Machine-learning estimates, not calculations

{"formula": "P63/mmc Zr3Al3C5 (0001) on top of I4/mcm Ta2B (001)", "xc": "ML-estimated r2SCAN+rVV10", "work of separation [J/m²]": 3.14}
{"formula": "Fm-3m Ir2P (100) on top of I-42d ZnGeP2 (100)", "xc": "ML-estimated r2SCAN+rVV10", "remark": "this method failed a lab check: work of separation", "work of separation [J/m²]": 3.65}
{"formula": "Pm-3m Ba3SnO (100) on top of Fm-3m InTe (111)", "xc": "ML-estimated r2SCAN+rVV10", "work of separation [J/m²]": 1.61}
{"formula": "F-43m YNiBi (110) on top of Cmc21 BaMgF4 (010)", "xc": "ML-estimated r2SCAN+rVV10", "work of separation [J/m²]": 0.54}
{"formula": "P4/mcc NbTe4 (110) on top of Fm-3m Rh (111)", "xc": "ML-estimated r2SCAN+rVV10", "work of separation [J/m²]": 1.74}
{"formula": "P63/mmc Mg (0001) on top of P63/mmc Be (10-10)", "xc": "ML-estimated r2SCAN+rVV10", "work of separation [J/m²]": 1.93}
{"formula": "Ag(111) on AlN(11−20) (wurtzite structure)", "xc": "ML-estimated r2SCAN+rVV10", "remark": "this method failed its lab check", "work of separation [J/m²]": 1.15}
{"formula": "I41/amd MoB (001) on top of R-3m BaNiF6 (10-10)", "xc": "ML-estimated r2SCAN+rVV10", "remark": "this method failed a lab check: work of separation", "work of separation [J/m²]": 1.5}
{"formula": "Pm-3m HoMg(110) on P21/m HfTe3(001)", "xc": "ML-estimated r2SCAN+rVV10", "work of separation [J/m²]": 1.71}
{"formula": "F-43m SiC(110) on Pnma PbCl2(001)", "xc": "ML-estimated r2SCAN+rVV10", "work of separation [J/m²]": 0.88}
{"formula": "I41/amd ThSiO4(100) on Cmcm CaSO4(100)", "xc": "ML-estimated r2SCAN+rVV10", "work of separation [J/m²]": 1.33}
{"formula": "P63/mmc TaS2(0001) on R3m NiS(02-21)", "xc": "ML-estimated r2SCAN+rVV10", "work of separation [J/m²]": 0.63}
{"formula": "Fm-3m La (100) on top of R-3 MgTiO3 (0001)", "xc": "ML-estimated r2SCAN+rVV10", "remark": "this method failed a lab check: work of separation", "work of separation [J/m²]": 1.81}
{"formula": "F-43m SiGe (110) on top of P63/mmc K3P (0001)", "xc": "ML-estimated r2SCAN+rVV10", "work of separation [J/m²]": 0.67}
{"formula": "Pm-3m LuPd (100) on top of P6/mmm YSi2 (11-20)", "xc": "ML-estimated r2SCAN+rVV10", "work of separation [J/m²]": 2.52}
{"formula": "Pm-3m SrTl (111) on top of I4/mcm Ta5Ge3 (110)", "xc": "ML-estimated r2SCAN+rVV10", "work of separation [J/m²]": 2.1}
{"formula": "Fm-3m Ir2P (111) on top of C2/m ZnV2O6 (001)", "xc": "ML-estimated r2SCAN+rVV10", "remark": "this method failed a lab check: work of separation", "work of separation [J/m²]": 1.04}
{"formula": "Fm-3m CoSi2 (111) on top of P4/mmm MnPd (110)", "xc": "ML-estimated r2SCAN+rVV10", "work of separation [J/m²]": 3.21}
{"formula": "Zr (0001) bonded to BaF2 (110)", "xc": "ML-estimated r2SCAN+rVV10", "remark": "this method failed a lab check: a work of adhesion's change between two substrates", "work of separation [J/m²]": 0.93}
{"formula": "Im-3m Ta (110) on top of P4/mmm BaNb4O6 (100)", "xc": "ML-estimated r2SCAN+rVV10", "work of separation [J/m²]": 3.55}
{"formula": "Fm-3m Al(100) on Pnma ZrGe(110)", "xc": "ML-estimated r2SCAN+rVV10", "work of separation [J/m²]": 2.11}
{"formula": "Cu3Au(111) on BeO(11−20) (wurtzite structure)", "xc": "ML-estimated r2SCAN+rVV10", "remark": "this method failed a lab check: a work of adhesion's change between two substrates", "work of separation [J/m²]": 0.68}
{"formula": "P-421c Pd4Se (001) on top of F-43m BeSe (100)", "xc": "ML-estimated r2SCAN+rVV10", "remark": "this method failed a lab check: work of separation", "work of separation [J/m²]": 2.14}
{"formula": "Pbcn Mo2C(101) on Fm-3m VN(100)", "xc": "ML-estimated r2SCAN+rVV10", "work of separation [J/m²]": 3.31}